Compound, Symmetry, Functional, Absorption cross section per unit volume of a small sphere in water from 700 to 1350 nm [μm²/μm³]
ordered Al2.5Ga0.5Au, "Pbam, orthorhombic", ML-r2SCAN, 2.74
Y4GeSe3, "Cmmm, orthorhombic", ML-r2SCAN, 20.7
Ba2ScCu6Pt, P3m1, ML-r²SCAN+rVV10, 6.60
Ba2MgAg3, Fmmm, ML-r2SCAN, 6.75
Y2Pd3PtSn4, "P-4m2, tetragonal", ML-r2SCAN, 6.54
EuPPt2F, "Pmm2, orthorhombic", ML-r2SCAN, 8.41
Ni6IrCu, "P4/nmm, tetragonal", ML-r2SCAN, 2.97
Mg14PdBi, "Amm2, orthorhombic", ML-r2SCAN, 1.93
ZnIn2GaPd2Au2, "P-1, triclinic", ML-r2SCAN, 3.39
VCuSi, Cmcm, ML-r2SCAN, 4.63
CuGa2Si2, "P63/mmc, hexagonal", ML-r2SCAN, 3.46
Y2Cu2GeNi, P-6m2, ML-r2SCAN, 4.67
Pt2TaSb, "I4/mmm, tetragonal", ML-r2SCAN, 4.22
VBiAl2, "P4/mmm, tetragonal", ML-r2SCAN, 4.12
Be2FeSi, "I-4m2, tetragonal", ML-r2SCAN, 4.49
CaAuPd, Pnma, ML-r2SCAN, 7.01
Ag3CuSe4, "I-42m, tetragonal", ML-r²SCAN+rVV10, 6.64
CaNi2Zn2, "I4/mmm, tetragonal", ML-r2SCAN, 4.47
Co3CuGa4, Im-3m, ML-r2SCAN, 7.25
Ta2Ga2Au, "C2/c, monoclinic", ML-r2SCAN, 4.68
Ti6RuAl, "C2/m, monoclinic", ML-r2SCAN, 3.99
TeRuIrGa, "F-43m, cubic", ML-r2SCAN, 4.58
SrRh3P, "Cmmm, orthorhombic", ML-r2SCAN, 5.14
NaTi4Se8, F-43m, ML-r2SCAN, 4.78
Ca2PtSc4Ga3, "P-4m2, tetragonal", ML-r2SCAN, 5.48
La2Sr2In, "I4/mmm, tetragonal", ML-r2SCAN, 6.07
ZrHfIn, P4/nmm, ML-r2SCAN, 5.14
FePd8RhAu8, "C2/m, monoclinic", ML-r2SCAN, 3.77
Ca3MnAl3Ti2, P-62m, ML-r2SCAN, 5.33
La2Ni4AuGe3, "P-4m2, tetragonal", ML-r2SCAN, 6.78
CoSiNiAu, "Pm, monoclinic", ML-r2SCAN, 4.82
Ba3RhIn3, "C2/m, monoclinic", ML-r2SCAN, 7.17